Approximate values from a learned model for real and hypothetical materials:

LaPd₆Tl (P4/mmm, #123), (1 1 3) facet; ML-r2SCAN; work function 3.96 eV